Every entry in this file is a machine-learned estimate of what the listed functional would return, not a calculated or measured result. Some random noise has been added.

We report the ML-predicted HSE06 binding energy of the complex (neutral defects, positive if bound) for a complex of an interstitial N atom and O on a lattice site (N(i)–O(Si)) in diamond cubic Si as 2.40 eV.
For a Mn–Ga defect pair (Mn_Si–Ga_Si) in zinc-blende SiGe (ordered alloy), ML-predicted HSE06 gives the binding energy of the complex (neutral defects, positive means attraction) as about 0.62 eV.
Here the total neutral-cluster binding energy for a dopant-vacancy complex of composition Se2B2V in Ge is given by ML-predicted HSE06 as about 4.6 eV.
For the carbon–tungsten complex (C_i–W_i) in zinc-blende Si0.5Ge0.5 (ordered alloy), the binding energy (positive if they attract) (between neutral defects) at the ML-predicted HSE06 level of theory is about 1.2 eV.
Based on ML-predicted HSE06, the interstitial trapping energy (energy before capture minus energy after, neutral charge states throughout) for the vacancy-centred Bi2V cluster in diamond cubic Si (Fd-3m, No. 227) with an interstitial gold atom attached is estimated at about 3.4 eV.
The value we adopt for the ML-predicted HSE06 complex binding energy for neutral defects (> 0 is attractive) of Co on Ge's site next to Sb on Ge's site in diamond-cubic Ge (Fd-3m) is 1.7 eV.
According to ML-predicted HSE06, the complex binding energy (positive = bound) for neutral defects for an interstitial Cr atom complexed with an interstitial Fe atom in zinc-blende SiGe (F$\bar{4}$3m, modeled as an ordered alloy) equals 1.2 eV.
Result for a dopant-vacancy complex of composition Bi3V in diamond cubic Si (Fd-3m) after capturing the Ti_i defect, ML-predicted HSE06 level, interstitial binding energy (relative to the existing neutral cluster and a distant neutral interstitial, positive if bound): 1.61 eV.
According to ML-predicted HSE06, the binding energy (positive if they attract) (between neutral defects) for Li on Ge's site next to P on Ge's site in zinc-blende SiGe (F-43m, an ordered alloy) equals about 1.35 eV.
Going by ML-predicted HSE06, the interstitial binding energy (relative to the existing neutral cluster and a distant neutral interstitial, positive if bound) for interstitial titanium held at a single N4V defect in diamond-cubic Ge (Fd-3m) should be about 2.86 eV.
The predicted total binding energy (fully separated minus clustered, neutral charge states throughout) for a vacancy decorated with two As and two Se on adjacent substitutional sites in elemental silicon (Si), using ML-predicted HSE06, is 9.09 eV.
Next is a complex of substitutional Au and a vanadium interstitial in α-Ge, where ML-predicted HSE06 puts the binding energy (positive if they attract) (between neutral defects) at 1.7 eV.
With exchange and correlation described by ML-predicted HSE06, the neutral-interstitial binding energy for a single hafnium interstitial added to a cluster of two Zn substituted next to a vacancy in diamond cubic Si (Fd-3m, cubic) is 3.0 eV.
The ML-predicted HSE06 functional places the pairing energy (neutral defects, positive means attraction) for a pair made of C at a substitutional site and the H interstitial in germanium at 1.16 eV.
What does ML-predicted HSE06 give for the binding energy E_b for neutral pair from neutral constituents (energy released on pairing) of Ca on Si's site next to Zn on Si's site in diamond cubic Si (Fd-3m)? about 1.9 eV.
Based on ML-predicted HSE06, the neutral-interstitial binding energy for interstitial oxygen added to the vacancy-dopant cluster Sn4V in diamond cubic Si (Fd-3m) is estimated at 0.0 eV.
The ML-predicted HSE06 number for the Eb for neutral pair from neutral constituents (positive = bound) of Al_{Si}–Te_{Si} in diamond cubic silicon is 2.2 eV.
